Values estimated by a neural network for possibly hypothetical materials.

Task: estimate the ML-DFT (PBEsol) result for Ti10Mn3Cu5Sb2 (titanium manganese copper antimonide) in C2/m, #12.
Answer: room-temperature resistivity 133 μΩ cm

Q: What does ML-r2SCAN meta-GGA give for Ti4AlC2 (titanium aluminum carbide) in Cmcm, #63?
A: The room-temperature resistivity is 30.4 μΩ cm.

Task: estimate the ML-r2SCAN meta-GGA result for VMnIrAl intermetallic in F-43m, #216.
Answer: room-temperature resistivity 28.8 μΩ cm

Q: What does ML-r2SCAN meta-GGA give for TmPtGa intermetallic in P-62m, #189?
A: The room-temperature resistivity is 38.3 μΩ cm.

Task: estimate the ML-DFT (PBEsol) result for ScRh intermetallic in P6_3/mmc, #194.
Answer: room-temperature resistivity 10.1 μΩ cm

Task: estimate the ML-r2SCAN meta-GGA result for Y8GaSn2 intermetallic in P-3m1, #164.
Answer: room-temperature resistivity 121 μΩ cm

Task: estimate the ML-PBEsol + SOC result for tantalum monoxide (TaO) in Pm-3m, #221.
Answer: room-temperature resistivity 19.2 μΩ cm

Q: What does ML-r2SCAN meta-GGA give for Li15Pd4 intermetallic in I-43d, #220?
A: The room-temperature resistivity is 28.8 μΩ cm.

Q: What does ML-PBEsol + SOC give for VPt6Zn intermetallic in P4/mmm, #123?
A: The room-temperature resistivity is 30.4 μΩ cm.

Q: What does ML-DFT (PBEsol) give for Co3Ga in Fm-3m?
A: The room-temperature resistivity is 7.9 μΩ cm.

Task: estimate the ML-r2SCAN meta-GGA result for Zr3Ta8C7 (zirconium tantalum carbide) in P-3m1, #164.
Answer: room-temperature resistivity 19.0 μΩ cm

Task: estimate the ML-PBEsol + SOC result for MgHfZr2N4 (magnesium hafnium zirconium nitride) in P6_3/mmc, #194.
Answer: room-temperature resistivity 50 μΩ cm

Task: estimate the ML-DFT (PBEsol) result for Sc3MnFe8 intermetallic in R3m, #160.
Answer: room-temperature resistivity 32.7 μΩ cm

Task: estimate the ML-DFT (PBEsol) result for Ho2CuAg intermetallic in Pmm2, #25.
Answer: room-temperature resistivity 33.6 μΩ cm

Q: What does ML-DFT (PBEsol) give for SiCuAl4 in P4/mmm?
A: The room-temperature resistivity is 7.4 μΩ cm.

Q: What does ML-r2SCAN meta-GGA give for YPt3Al9 in R32?
A: The room-temperature resistivity is 14.8 μΩ cm.